Fe(SeO₃)F in P2₁/c, No. 14 by ML-r²SCAN+U and HSE06 → high-frequency dielectric constant ε_∞ 3.76
AgBTe₂ in I4̄2d, No. 122 by ML-r²SCAN → high-frequency dielectric constant ε_∞ (r2SCAN) 10.2
CsRb₂Hf₃As₃Se₃ in P1, No. 1 by ML-r²SCAN → high-frequency dielectric constant ε_∞ 7.43
NaNbO₃ in Pbcm, No. 57 by ML-HSE → high-frequency dielectric constant ε_∞ 4.40
Rb₄MgU₃O₁₂ in P2₁/c, No. 14 by ML-r²SCAN → high-frequency dielectric constant ε_∞ 3.80
Rb₂Sc₁₃As₆S₁₆ in P1, No. 1 by ML-HSE06, on the structure from r²SCAN → optical dielectric constant ε_∞ calculated with HSE06 6.76
Na₁₀V₂Si₃Hg₅O₂₀ in P1̄, No. 2 by ML-PBE0 → high-frequency dielectric constant ε_∞ 3.02
CsYSc₄Zr₂N₈ in P6₃/mmc, No. 194 by ML-r²SCAN → high-frequency dielectric constant ε_∞ (r2SCAN) 8.2